tetragonal Cs<sub>2</sub>HgAlBr<sub>5</sub> (cesium mercury aluminum bromide) (I4mm) (T/K = 300) was studied in ML-r2SCAN+rVV10, where its lattice thermal conductivity κ<sub>pure</sub> of isotopically pure material equals 0.267 W/(m K).

Within ML-r2SCAN+rVV10, tetragonal K2 O8 P2 Te1 (P4bm) (T/K = 300) is found to have a lattice thermal conductivity κ<sub>pure</sub> of isotopically pure material of 1.06 W/(m K).

triclinic Ca4 S1 Se7 Sn2 (P1) (T/K = 300) was studied in ML-r2SCAN+rVV10, where its lattice thermal conductivity κ<sub>pure</sub> of isotopically pure material equals 0.71 W/(m K).

monoclinic Ca<sub>3</sub>Ga<sub>2</sub>As<sub>4</sub> (calcium gallium arsenide) (C2/c) was studied in ML-r²SCAN, where its average lattice thermal conductivity κ<sub>L</sub> at 300 K without isotope scattering (Boltzmann transport equation, r2SCAN) equals 1.63 W/(m K).

Within ML-r2SCAN+rVV10, orthorhombic Ba<sub>3</sub>In<sub>2</sub>As<sub>4</sub> (barium indium arsenide) (Pnnm) (T/K = 300) is found to have a lattice thermal conductivity κ<sub>pure</sub> of isotopically pure material of 1.58 W/(m K).

triclinic InGaScF<sub>6</sub> (indium gallium scandium fluoride) (P-1) (T/K = 300) was studied in ML-r2SCAN+U, where its lattice thermal conductivity κ<sub>pure</sub> of isotopically pure material equals 0.84 W/(m K).

Within ML-r2SCAN+rVV10, Cd4TeSe2S (P-4m2) (at 300 K) is found to have a lattice thermal conductivity κ<sub>pure</sub> of isotopically pure material of 3.6 W/(m K).

Hf5N8 (I-4m2) (at 300 K) was studied in ML-r²SCAN, where its lattice thermal conductivity κ<sub>pure</sub> of isotopically pure material equals 8.9 W/(m K).

triclinic B3 O8 Sr1 Y1 (P1) (temperature: 300) was studied in ML-r²SCAN, where its average lattice thermal conductivity κ<sub>L</sub> at 300 K without isotope scattering (Boltzmann transport equation, r2SCAN) equals 2.79 W/(m K).

Within ML-r2SCAN+rVV10, monoclinic Mn1 P2 Rb2 S6 (P2<sub>1</sub>/c) (T/K = 300) is found to have a lattice thermal conductivity κ<sub>pure</sub> of isotopically pure material of 0.63 W/(m K).

tetragonal Ba1 Se5 Si2 (I-42d) (T/K = 300) was studied in ML-r2SCAN+rVV10, where its lattice thermal conductivity κ<sub>pure</sub> of isotopically pure material equals 0.66 W/(m K).

Within ML-r2SCAN+rVV10, monoclinic ordered Si<sub>0.75</sub>Ge<sub>0.25</sub>S (Pm) (T/K = 300) is found to have a lattice thermal conductivity κ<sub>pure</sub> of isotopically pure material of 7.3 W/(m K).

Within ML-r²SCAN, Ga3O4 (R-3m) (at 300 K) is found to have a lattice thermal conductivity κ<sub>pure</sub> of isotopically pure material of 8.2 W/(m K).

orthorhombic Cs2 Pd1 S1 Se1 (Imm2) was studied in ML-r²SCAN, where its average lattice thermal conductivity κ<sub>L</sub> at 300 K without isotope scattering (Boltzmann transport equation, r2SCAN) equals 1.78 W/(m K).

Within ML-r2SCAN+rVV10, tetragonal As2 Ba4 Te1 (I-42d) (T/K = 300) is found to have a lattice thermal conductivity κ<sub>pure</sub> of isotopically pure material of 1.14 W/(m K).

Within ML-r²SCAN, monoclinic Mo2 O9 S3 Sr6 (P2<sub>1</sub>/c) (T/K = 300) is found to have a lattice thermal conductivity κ<sub>pure</sub> of isotopically pure material of 1.57 W/(m K).

Within ML-r2SCAN+U, pyrochlore Er<sub>2</sub>Ti<sub>2</sub>O<sub>7</sub> (T/K = 300) is found to have a lattice thermal conductivity κ<sub>pure</sub> of isotopically pure material of 1.69 W/(m K).

monoclinic ZnSc<sub>2</sub>O<sub>4</sub> (zinc scandium oxide) (C2/m) (T/K = 300) was studied in ML-r²SCAN, where its lattice thermal conductivity κ<sub>pure</sub> of isotopically pure material equals 4.4 W/(m K).

Within ML-r2SCAN+rVV10, monoclinic Au1 Bi1 Pb3 S4 Se1 (Cm) (temperature: 300) is found to have an average lattice thermal conductivity κ<sub>L</sub> at 300 K without isotope scattering (Boltzmann transport equation, r2SCAN) of 0.70 W/(m K).

KNiAsS4 (P-1) (at 300 K) was studied in ML-r2SCAN+rVV10, where its lattice thermal conductivity κ<sub>pure</sub> of isotopically pure material equals 1.05 W/(m K).

Ba2Li2ZrSe5 (C2/m) (at 300 K) was studied in ML-r2SCAN+rVV10, where its lattice thermal conductivity κ<sub>pure</sub> of isotopically pure material equals 1.62 W/(m K).

Within ML-r2SCAN+U, monoclinic H2 Mn1 O7 P2 (C2/c) (T/K = 300) is found to have a lattice thermal conductivity κ<sub>pure</sub> of isotopically pure material of 2.74 W/(m K).

Within ML-r²SCAN, monoclinic Sr<sub>3</sub>Ga<sub>2</sub>N<sub>4</sub> (strontium gallium nitride) (C2/c) (T/K = 300) is found to have a lattice thermal conductivity κ<sub>pure</sub> of isotopically pure material of 3.7 W/(m K).

triclinic O72 Se1 W5 Y36 (P-1) (T/K = 300) was studied in ML-r²SCAN, where its lattice thermal conductivity κ<sub>pure</sub> of isotopically pure material equals 4.1 W/(m K).

Within ML-r2SCAN+U, monoclinic Ta<sub>2</sub>Mn<sub>6</sub>CrF<sub>28</sub> (tantalum manganese chromium fluoride) (P2<sub>1</sub>) (T/K = 300) is found to have a lattice thermal conductivity κ<sub>pure</sub> of isotopically pure material of 1.09 W/(m K).

rhombohedral La<sub>3</sub>RhO<sub>6</sub> (lanthanum rhodium oxide) (R-3) (T/K = 300) was studied in ML-r²SCAN, where its lattice thermal conductivity κ<sub>pure</sub> of isotopically pure material equals 6.1 W/(m K).

monoclinic Ho3 In1 Na1 Nb1 S12 (Cc) was studied in ML-r2SCAN+D4, where its average lattice thermal conductivity κ<sub>L</sub> at 300 K without isotope scattering (Boltzmann transport equation, r2SCAN) equals 0.96 W/(m K).

rhombohedral B2 O6 Sr1 Ti1 (R-3) (T/K = 300) was studied in ML-r²SCAN, where its lattice thermal conductivity κ<sub>pure</sub> of isotopically pure material equals 5.4 W/(m K).

Within ML-r²SCAN, monoclinic Na<sub>2</sub>Te<sub>2</sub> (sodium telluride) (P2<sub>1</sub>/c) (T/K = 300) is found to have a lattice thermal conductivity κ<sub>pure</sub> of isotopically pure material of 0.61 W/(m K).

Within ML-r2SCAN+rVV10, trigonal BaMg<sub>5</sub>P<sub>4</sub> (barium magnesium phosphide) (P-3m1) is found to have an average lattice thermal conductivity κ<sub>L</sub> at 300 K without isotope scattering (Boltzmann transport equation, r2SCAN) of 2.12 W/(m K).

trigonal As1 Ge1 S1 (P-3m1) (T/K = 300) was studied in ML-r2SCAN+rVV10, where its lattice thermal conductivity κ<sub>pure</sub> of isotopically pure material equals 13.8 W/(m K).

orthorhombic Mg<sub>3</sub>Ca<sub>4</sub>O<sub>7</sub> (magnesium calcium oxide) (Immm) was studied in ML-r²SCAN, where its average lattice thermal conductivity κ<sub>L</sub> at 300 K without isotope scattering (Boltzmann transport equation, r2SCAN) equals 7.0 W/(m K).